# ML estimates for known or invented materials

Task: estimate the ML-r2SCAN result for the (101) surface of Na2(SH)I [P21/m].
Answer: surface energy 0.16 J/m2

Q: What does ML-r2SCAN give for a neutral O vacancy in BaSn2O5 [P-1] (O-rich)?
A: The formation energy is 3.48 eV.